Machine-learning estimates (not simulated directly).

When ZnNbMg₂ (P4/mmm, #123) is calculated with ML-r2SCAN meta-GGA, the ε_2 at 1.25 eV excluding the intraband (Drude) term is 25.3.